Estimates, from a fitted model

Columns: ML-estimated band gap [eV]; ML-estimated dielectric constant ε_∞; ML-estimated volume per atom [Å³]; ML-estimated hardness [HV]
K2Tl6Ir3I18Br2 is 1.45, 5.5, 37, 69
CuGa0.1Al0.9O2 is 3.36, 4.76, 10.3, 913
KAlSe2 is 3.54, 4.08, 28, 104
Cs2MoCl3O3 is 3.42, 2.79, 26, 97
Bi1.1Sb0.9O2S is 1.62, 9.2, 18.1, 167
NaCuIn2O4 is 2.37, 4.07, 12.9, 489
Nb2CoNO5 is 1.79, 5.7, 11.3, 796
Cs9Bi13S24 is 1.31, 7.7, 31, 81
Mn2Ag6Te3O16 is 1.65, 5.1, 12.8, 436
Rb2SnClBr5 is 3.02, 3.13, 33, 69
KAsS2 is 2.23, 4.59, 28, 58
AgAlSnTe4 is 0.95, 9.5, 32, 199
Rb4(AsSe5)3 is 1.84, 5.8, 31, 72
Yb3NbS7 is 1.66, 8.1, 21, 372
PtSeS is 0.85, 16.2, 19.3, 214
Cu2Sn0.84Ge0.16S3 is 1.19, 9.4, 19.9, 293
LuAl4Cu3O12 is 1.89, 5.9, 8.9, 1786
CsEu(SO4)2 is 2.91, 2.78, 15.0, 387
RbSnAuSe3 is 1.75, 6.3, 30, 94
MnFe(AsS3)2 is 1.34, 8.2, 21, 181
ErHg2AgS4 is 1.74, 7.3, 23, 130
SiSe4Hg2 is 1.61, 8.4, 26, 141
Na2GdI5O15 is 4.07, 3.76, 15.4, 263
GaH6CN3F4 is 6.03, 2.25, 9.2, 149
BaGdAg0.01Cu0.99Se3 is 1.97, 6.7, 26, 218
LiAlP2O7 is 8.44, 2.59, 10.4, 876
Cu2CdSn0.2Si0.8S4 (I-4) is 2.28, 6.2, 19.6, 332
Re0.05Tc0.95O2 is 0.47, 11.1, 10.7, 1252
In0.72Ni0.28TaO4 is 3.87, 4.63, 11.8, 958
As0.3P0.7 is 0.18, 11.5, 20, 415
Ge0.25Si0.75C is 2.87, 6.6, 10.8, 2898
Sr2Zn0.98Co0.02O3 is 3.65, 3.64, 15.0, 538